Estimates for ideal, clean interfaces

{"formula": "I4/mmm Gd2BiO2(001) on Pm-3m PbTiO3(110)", "xc": "surrogate r2SCAN+rVV10", "remark": "this method failed a lab check: work of separation", "work of separation [J/m²]": 2.45}
{"formula": "I41/amd TiO2(112) on Fm-3m MnSe(100)", "xc": "surrogate r2SCAN+rVV10", "work of separation [J/m²]": 1.01}
{"formula": "Im-3m V(100) on I-4 Ni3P(110)", "xc": "surrogate r2SCAN+rVV10", "work of separation [J/m²]": 4.74}
{"formula": "Fd-3m ZrW2(111) on P63mc GaN(10-10)", "xc": "surrogate r2SCAN+rVV10", "remark": "this method failed a lab check: work of separation", "work of separation [J/m²]": 3.39}